Task: estimate the ML-r2SCAN+rVV10 result for P6₃/mmc Mg(10-11) on top of Pnma SnS(100) (remark: this method failed a lab check).
Answer: work per unit area to separate the interface into two free surfaces 0.66 J/m2

Task: estimate the ML-r2SCAN+rVV10 result for Sb(0001) on Al-ended Ta2AlC(0001) (211 MAX structure) (remark: this method failed a lab check).
Answer: reversible work per unit area to separate the interface into two free surfaces 1.04 J/m2

Task: estimate the ML-DFT-r2SCAN result for Co2Si on GaP(110).
Answer: specific interface energy γi 1.41 J/m2

Task: estimate the ML-DFT-r2SCAN result for trimanganese carbide (Mn₃C) (Pnma, No. 62) (remark: without LO-TO splitting).
Answer: top zone-centre optical mode 573 cm^-1

Task: estimate the ML-DFT-r2SCAN result for glassy Si₀.₈₄La₀.₁₆OxNy (N/(N+O) = 0.05) (remark: a learned potential made the glass).
Answer: static relative permittivity εr 6.68

Q: What does ML-DFT-HSE06 give for glassy Sb₁₄Se₃₉Si₁₆Te₃₁ (remark: a learned potential made the glass)?
A: The predicted bandgap without tail states is 1.89 eV.

Q: What does ML-DFT-r2SCAN give for LaMg₃Ga₂F₁₅ (lanthanum magnesium gallium fluoride) (P-3m1, No. 164)?
A: The clamped-ion permittivity ε∞ computed with the r2SCAN functional is 2.13.

Task: estimate the ML-DFT-HSE06 result for C₉H₂₁P (P-1, No. 2).
Answer: predicted band gap 5.68 eV